Surrogate-model predictions

diamond cubic Si (space group Fd-3m), Re on Si's site next to Zn on Si's site by ML-HSE06 (remark: shallow levels aren't counted) => (0/-) thermodynamic transition level below the conduction band edge 0.06 eV